hexagonal Yb<sub>3</sub>Si<sub>5</sub> (10-10) grown on tetragonal WSi<sub>2</sub> (110) by ML-r2SCAN+rVV10 (remark: this method failed a lab check) -> work per unit area to separate the interface into two free surfaces 2.69 J m-2
stannite Cu<sub>2</sub>CdGeTe<sub>4</sub> (103) grown on hexagonal AlN (11-20) by ML-r2SCAN+rVV10 (remark: this method failed a lab check) -> work per unit area to separate the interface into two free surfaces 0.84 J m-2
sulvanite-type Cu<sub>3</sub>VSe<sub>4</sub> (100) grown on mullite-type Bi<sub>2</sub>Al<sub>4</sub>O<sub>9</sub> (100) by ML-r2SCAN+rVV10 (remark: this method failed a lab check) -> work per unit area to separate the interface into two free surfaces 0.69 J m-2
hexagonal TaS<sub>2</sub> (0001) grown on hexagonal NiSb (0001), fit 4 by ML-r2SCAN+rVV10 (remark: this method failed a lab check) -> work per unit area to separate the interface into two free surfaces 2.04 J m-2
P63/mmc Cr2AlC(0001) on P-43m Cu3VS4(110) by ML-r2SCAN+rVV10 (remark: this method failed a lab check) -> work per unit area to separate the interface into two free surfaces 2.63 J m-2
orthorhombic InOF (101) grown on tetragonal InGaAs<sub>2</sub> (100) [zincblende (110)], fit 2 by ML-r2SCAN+rVV10 (remark: this method failed a lab check) -> work per unit area to separate the interface into two free surfaces 0.84 J m-2
Fm-3m ThN(100) on P213 RhSi(100) by ML-r2SCAN+rVV10 (remark: this method failed a lab check) -> work per unit area to separate the interface into two free surfaces 2.64 J m-2
orthorhombic Rh<sub>2</sub>O<sub>3</sub> (100) grown on cubic Rb<sub>2</sub>S (110) by ML-r2SCAN+rVV10 (remark: this method failed a lab check) -> work per unit area to separate the interface into two free surfaces 1.35 J m-2
P3221 SiO2(01-11) on Fm-3m Cu(111), fit 4 by ML-r2SCAN+rVV10 (remark: this method failed a lab check) -> work per unit area to separate the interface into two free surfaces 1.56 J m-2
F-43m CuI(100) on I41/amd HfSiO4(110) by ML-r2SCAN+rVV10 (remark: this method failed a lab check) -> work per unit area to separate the interface into two free surfaces 0.30 J m-2
orthorhombic FeP<sub>2</sub> (010) grown on monoclinic BiVO<sub>4</sub> (11-1) by ML-r2SCAN+rVV10 (remark: this method failed a lab check) -> work per unit area to separate the interface into two free surfaces 0.62 J m-2
P-3m1 SnS2(0001) on P4/nmm PbClF(001) by ML-r2SCAN+rVV10 (remark: this method failed a lab check) -> work per unit area to separate the interface into two free surfaces 0.25 J m-2